* cubic Zr3InN (space group Pm-3m), (210) slab: ML-r2SCAN vacuum work function 3.6 eV
* trigonal Po8Ge3B2As2 (space group P-3m1), Po vacancy hopping, path: the easiest: ML-r2SCAN+rVV10 on a learned potential's paths migration energy 1.0 eV
* a-In24.4Zn10.1Ga7.6O58: ML-r2SCAN+rVV10 (remark: a learned potential made the glass) mass density ρ_m 6.4 g cm⁻³
* a-GeTeS (atomic ratio Ge:Te:S = 10:78:12): ML-r2SCAN+rVV10 (remark: a learned potential made the glass) mass density ρ_m 5.3 g cm⁻³
* monoclinic Ir2Pd3PtI6Br12 (space group C2/m): ML-r2SCAN+rVV10 valence-band hole effective mass 2.7 m_e
* Dy2MnSi (space group Cmmm): ML-r2SCAN plasma frequency 2.0 eV
* tetragonal Ca2ZrO4 (space group P42/ncm): ML-HSE06, on the structure from r2SCAN ε_∞ (HSE06) 3.5
* cubic Mg24Fe7CuO32 (space group P4332), (110) slab: ML-r2SCAN+U γ_surf 1.5 J m⁻²
* Ti4H18F2CuN10O2 (space group P-1): ML-r2SCAN+rVV10 predicted energy gap 1.3 eV
* Cu2ScSe3 (space group C2/m), (20-1) surface: ML-r2SCAN+rVV10 γ_surf 0.4 J m⁻²
* Zn8Cu5Ag7 (space group P-6m2), (11-20) surface: ML-RPBE γ_surf 0.8 J m⁻²
* trigonal Ho2O2(CN2) (space group P-3m1), (0001) slab, from the bulk band edges: ML-HSE06 (remark: 4f levels left out) ionization potential 6.8 eV